Estimated by a model fitted to DFT

When a complex of substitutional Cd on the Zr sublattice and an extra, interstitial F atom in HfZrO4 (Pc) (an ordered alloy) is calculated with ML-predicted HSE06 (remark: shallow levels aren't counted), the ε(0/-1) above the valence band maximum is 0.95 eV. We ran ML-estimated HSE06 on P at a S site next to a Si atom occupying a W site in tungstenite (WS2) (P63/mmc) and found that its stabilization energy of the pair in P_S(0) + Si_W(0) → P_S–Si_W(0) is 0.44 eV. When a complex of Cr in an interstitial position and vanadium in an interstitial position in h-BN (P6_3/mmc, #194) is calculated with ML-HSE06 (remark: shallow levels aren't counted), the (3+/2+) level relative to the valence band maximum is 1.48 eV. When a complex of Ca on the Si site and substitutional P on the Si sublattice in orthorhombic Si2N2O is calculated with ML-estimated HSE06, the energy gain upon Ca_Si(-2) + P_Si(+1) → Ca_Si–P_Si(-1) is 2 eV. When the first-neighbour pair formed by a single P atom replacing Zn and a single W atom replacing Zn in zinc-blende ZnSe (F-43m) is calculated with estimated HSE06, the binding energy (positive if they attract) (P_Zn(+1) + W_Zn(+2) → P_Zn–W_Zn(+3)) is -0.52 eV. When interstitial Ga carrying total charge +3 in garnet Y3Al5O12 is calculated with surrogate HSE06, the migration energy is 0.9 eV. When substitutional As on the O sublattice next to a Fe interstitial in monoclinic HfO2 (P21/c) is calculated with surrogate HSE06, the Fermi-level-dependent binding energy at the conduction band's bottom is 0.42 eV. We ran surrogate HSE06 on Ag at a site normally held by Si and a single Li interstitial side by side in silicon and found that its binding energy (positive if they attract) (Ag_Si(0) + Li_i(+1) → Ag_Si–Li_i(+1)) is 0.42 eV.